| compound | symmetry | theory | result |
|---|---|---|---|
| rhombohedral LuRbO$_{2}$ | R$\bar{3}$m | ML-r²SCAN | r2SCAN electronic dielectric constant 3.53 |
| BaCa2Al2N4 | C2 | ML-r²SCAN | r2SCAN electronic dielectric constant 5.40 |
| orthorhombic Sb$_{3}$SiN$_{4}$F | Pnma | ML-HSE06 | ion-clamped dielectric constant 5.86 |
| CaSc2CrO6 | P-1 | ML-HSE06 | ion-clamped dielectric constant 4.44 |
| monoclinic BiTe$_{3}$AsO$_{9}$ | P2$_{1}$/c | ML-r²SCAN | ion-clamped dielectric constant 4.60 |
| monoclinic CuSrLiO$_{2}$ | C2/c | ML-HSE06 | ion-clamped dielectric constant 3.85 |
| monoclinic Fr$_{3}$BS$_{3}$ | P2$_{1}$/c | ML-r2SCAN and r2SCAN+rVV10 | ion-clamped dielectric constant 3.63 |
| Ba3Al2As4 | Pnma | ML-r²SCAN | r2SCAN electronic dielectric constant 8.5 |
| monoclinic V$_{16}$Mg$_{9}$O$_{25}$ | C2/m | ML-HSE06 | ion-clamped dielectric constant 4.45 |
| rhombohedral Rb$_{3}$B$_{12}$H$_{12}$I | R$\bar{3}$m | ML-r²SCAN | ion-clamped dielectric constant 2.87 |
| orthorhombic Ti$_{2}$K$_{3}$ON$_{3}$ | Pnma | ML-HSE06 | ion-clamped dielectric constant 4.23 |
| triclinic AlLuLa$_{2}$Si$_{2}$O$_{10}$ | P$\bar{1}$ | ML-HSE06 | ion-clamped dielectric constant 3.33 |